| Formula | Space group | Case | Functional | Remark | Ionization energy [eV] |
|---|---|---|---|---|---|
| K3NdSb2O8 (110) | C2/c, monoclinic | from the bulk band edges | ML-HSE06 | 4f levels left out | 6.3 |